* Sn3TeS5 (No. 157): ML-r²SCAN electronic permittivity 8.1
* Gd2Zr3Al9 (No. 63), (110)-oriented surface: ML-r²SCAN work function 4.04 eV
* non-crystalline lanthanum gallium aluminum oxynitride (Ga/(La+Ga+Al) = 0.37, Al/(La+Ga+Al) = 0.24, N/(N+O) = 0.37): ML-r²SCAN (remark: a learned potential made the glass) predicted gap with tail states 2.64 eV
* amorphous Ir44Sc38Zr18 oxynitride with 49% N: ML-r²SCAN+rVV10 (remark: a learned potential made the glass) density 7.14 g/cm³
* La3YSc3Se8 (No. 166): ML-r²SCAN+rVV10 plasma frequency 3.63 eV
* crystalline TaW/a-Al2O3, interfacial oxygen 7 nm⁻²: ML-r²SCAN (remark: a learned potential made the glass; this method failed a lab check) effective work function 4.58 eV
* Zr4PtAl (No. 124): ML-r²SCAN energy of formation -0.58 eV per atom
* Sc3Cu7Si4 (No. 12), (100)-oriented surface: ML-r²SCAN work function 3.67 eV